| Formula | Symmetry | Functional | ν |
|---|---|---|---|
| Zr9V4Ni | P6_3/mmc | ML-r²SCAN | 0.379 |
| Tb2Sc2CBi2 | I4/mmm | ML-r²SCAN+rVV10 | 0.264 |
| Co3Ni2Pt | Cmmm | ML-r²SCAN | 0.306 |
| Ca2YAgSe4 | P2/m | ML-r²SCAN+rVV10 | 0.283 |
| V6P5 | Ibam | ML-r²SCAN | 0.208 |
| Zr2NiRh | C2/m | ML-r²SCAN | 0.391 |
| C22H26Ni2N8O18 | P-1 | ML-r²SCAN+rVV10 | 0.310 |
| Si6O11 | P-1 | ML-r²SCAN+U | 0.176 |
| Ag2SbAsSe4 | Imma | ML-r²SCAN | 0.343 |
| La3Ga5SnO14 | P3 | ML-r²SCAN | 0.342 |
| K3Hf2TaPbO9 | P-1 | ML-r²SCAN | 0.253 |
| Sc4Si3 | I-43d | ML-r²SCAN | 0.235 |
| KSeCN | P21/c | ML-r²SCAN+rVV10 | 0.297 |
| Hf4CoTcAs2 | Pm | ML-r²SCAN | 0.281 |
| In9B | C2/m | ML-r²SCAN | 0.390 |
| Sr2IrPd | Immm | ML-r²SCAN+rVV10 | 0.301 |
| Ga5PdCu4 | P4/mmm | ML-r²SCAN | 0.404 |
| BaIrSb | P-1 | ML-r²SCAN | 0.329 |
| MgAlN | P4/nmm | ML-r²SCAN | 0.202 |
| CaCuZnAl | R3m | ML-r²SCAN | 0.240 |
| VZn7Ni9Ge | Pmmn | ML-r²SCAN | 0.337 |
| Ce4ZrC5 | I4 | ML-r²SCAN | 0.292 |
| CrRu6Ga5 | R-3m | ML-r²SCAN | 0.297 |
| Mg14Nb12Fe3 | C222 | ML-r²SCAN | 0.290 |
| GdBiO3 | R3c | ML-r²SCAN | 0.298 |
| In5Cr4Zn | P4/mmm | ML-r²SCAN | 0.285 |
| Sc8AlPd2Pt | P3 | ML-r²SCAN | 0.365 |
| CsGa2FeO5 | Pc | ML-r²SCAN+U | 0.288 |
| Zr6Nb9V6Sn2 | P4/m | ML-r²SCAN | 0.359 |
| MnCr14Ir | Cmmm | ML-r²SCAN | 0.149 |
| Ti2AuBe9 | P-1 | ML-r²SCAN | 0.181 |
| Ag3Zn2In2 | C2/m | ML-r²SCAN | 0.404 |